Estimates, from a fitted model

Columns: ML-estimated volume per atom [Å³]; ML-estimated Debye temperature [K]; ML-estimated thermal conductivity [W/(m K)]
TeAlBr8 | 35.4 110 0.65
Cd2ZnCu2(SO)2 | 15.39 260 2.16
Cu3Na2P4H4O12 | 11.60 370 1.65
Cs3Ir2Cl9 | 29.1 130 0.72
Ta3Ge2P6HO25 | 13.86 400 3.10
W0.82PbS0.18O4 | 14.88 220 1.24
SmGa3F | 17.89 300 21.3
ZnSb3O6 | 15.44 260 1.90